Learned estimates of DFT results for known or invented materials:

When Ga3S4Tl (No. 62) is calculated with ML-r²SCAN+rVV10, the bulk modulus is 33.0 GPa.